Surrogate-model predictions

- m-hafnium oxide, barium-vacancy pair (Ba(Hf)–Va(Hf)): surrogate HSE binding energy Eb for Ba(Hf)⁰ + Va(Hf)⁰ → (Ba(Hf)-Va(Hf))⁰ (> 0 is attractive) 2.66 eV
- monoclinic gallium oxide, fluorine-gallium pair (F(O)–Ga(i)): ML-predicted HSE binding energy Eb for F(O)¹⁺ + Ga(i)³⁺ → (F(O)-Ga(i))⁴⁺ (> 0 is attractive) -1.16 eV
- 4H-silicon carbide, selenium-vacancy pair (Se(C)–Va(C)): surrogate HSE binding energy Eb for Se(C)¹⁺ + Va(C)⁰ → (Se(C)-Va(C))¹⁺ (> 0 is attractive) 2.13 eV